Machine-learning estimates, not calculations

{"formula": "alpha-Al2O3", "sg": "R-3c", "case": "missing Al atom beside S replacing an O atom", "xc": "surrogate HSE06", "fixed-charge binding energy for S_O(+2) + v_Al(+1) → S_O–v_Al(+3) [eV]": 6.95}
{"formula": "m-HfO2", "case": "beryllium on the hafnium site paired with the hafnium vacancy", "xc": "ML-estimated HSE06", "binding energy (positive if they attract) (Fermi level at the host's own trapped hole's level) [eV]": 0.24}